Properties predicted by machine learning for real and hypothetical materials (not first-principles results):

amorphous SiO2/HfO2 with an oxide layer of 75% Dy and 25% Ta
functional: ML-DFT-r2SCAN
remark: a learned potential made the glass; this method failed a lab check; the HfO2 is largely crystalline
threshold shift: -0.27 V

amorphous SiO2/HfO2 with an oxide layer of 75% Ca and 25% Sc
functional: ML-DFT-r2SCAN
remark: a learned potential made the glass; this method failed a lab check; the HfO2 is largely crystalline
threshold shift: -0.69 V